Machine-learning estimates, not calculations

zincblende gallium phosphide, P-vacancy-assisted migration of P-site Te, net charge 0
functional: ML-DFT-HSE06
migration barrier: 3.2 eV